Within ML-r²SCAN, B₂C₂Sr (space group I4/mcm) is found to have an electronic permittivity by r2SCAN of 12.
Within ML-r²SCAN, radium titanium oxide (Ra₂Ti₃O₈) (space group Cm) is found to have an electronic permittivity of 4.9.
Within ML-r²SCAN, Li3Ho3Mg3Zr3Mo3N16 (space group Pmc21) is found to have an electronic permittivity by r2SCAN of 6.7.
Li2GeIrO6 (space group Pnn2) was studied in ML-r²SCAN, where its electronic permittivity by r2SCAN equals 8.
Within ML-r²SCAN, rubidium technetium oxide (RbTcO₄) (space group I4₁/a) is found to have an electronic permittivity by r2SCAN of 2.7.
B₄Ba₇Se₁₃ (space group C2/c) was studied in ML-r²SCAN and r²SCAN+rVV10, where its electronic permittivity equals 5.1.
yttrium phosphide (YP) (space group Fm3̄m) was studied in ML-r²SCAN, where its electronic permittivity by r2SCAN equals 13.
Tl2PdSeBr8 (space group P21/m) was studied in ML-HSE, where its electronic permittivity equals 6.2.
Within ML-r²SCAN, FO₃SeY (space group P1̄) is found to have an electronic permittivity of 3.0.
Within ML-r²SCAN, lithium protactinium oxide (Li₇PaO₆) (space group R3) is found to have an electronic permittivity of 3.2.
Within ML-r²SCAN, niobium beryllium aluminum oxide (NbBe₃AlO₅) (space group Pm) is found to have an electronic permittivity of 5.3.
lanthanum chromium oxide (La₂Cr₃O₁₂) (space group C2/c) was studied in ML-HSE, where its electronic permittivity equals 3.6.
Within ML-r²SCAN and HSE06, Cu₂O₂₄Si₈Tl₃Y (space group P1̄) is found to have an electronic permittivity of 3.0.
rubidium sodium cadmium antimonide (RbNaCd₂Sb₂) (space group P3̄m1) was studied in ML-HSE, where its electronic permittivity equals 10.
copper vanadium telluride (Cu₃VTe₄) (space group P4̄3m) was studied in ML-r²SCAN, where its electronic permittivity by r2SCAN equals 11.
Ba₃Mo₃O₂₀Re₂Tl₂ (space group I4₁/a) was studied in ML-HSE, where its electronic permittivity equals 3.3.
Within ML-HSE, As₂Cl₇KO₂ (space group Pmmn) is found to have an electronic permittivity of 2.7.
CoK₂Mn₃Rb₆Se₈ (space group P2₁/c) was studied in ML-r²SCAN, where its electronic permittivity by r2SCAN equals 4.1.
Within ML-r²SCAN and r²SCAN+rVV10, F₇Nb₃S (space group P3m1) is found to have an electronic permittivity of 4.3.
Within ML-HSE, CN₄Ti₂ (space group P3̄m1) is found to have an electronic permittivity of 7.1.
Within ML-r²SCAN, calcium silver chloride (Ca₃Ag₂Cl₈) (space group C2/m) is found to have an electronic permittivity by r2SCAN of 2.8.
Within ML-r²SCAN, AlAsO4 (space group I-4) is found to have an electronic permittivity of 2.3.
Ge₂O₁₀SnSr₂Zr (space group Pna2₁) was studied in ML-HSE, where its electronic permittivity equals 3.3.
Within ML-HSE, Li2FeO3 (space group P21/c) is found to have an electronic permittivity of 5.6.
Within ML-HSE, Ge₃O₁₂Y₄ (space group I4̄3d) is found to have an electronic permittivity of 3.3.
Within ML-r²SCAN, Hf₂Lu₂O₁₃Si₃ (space group P4₁2₁2) is found to have an electronic permittivity of 3.5.
Gd4SnC6O19 (space group Pc) was studied in ML-HSE, where its electronic permittivity equals 3.1.
Within ML-r²SCAN+U and HSE06, magnesium manganese vanadium oxide (Mg₆MnVO₈) (space group P4/mmm) is found to have an electronic permittivity of 3.4.
Within ML-r²SCAN, LiHC2O2 (space group P-1) is found to have an electronic permittivity by r2SCAN of 2.6.
Within ML-HSE, lutetium lanthanum oxide (Lu₅La₁₁O₂₄) (space group P1) is found to have an electronic permittivity of 3.8.
bismuth manganese scandium oxide (Bi₄Mn₃ScO₁₂) (space group P6̄2c) was studied in ML-HSE06, on the structure from r²SCAN+U, where its electronic permittivity equals 5.9.
Within ML-r²SCAN, GeIrTe (space group R3̄m) is found to have an electronic permittivity of 17.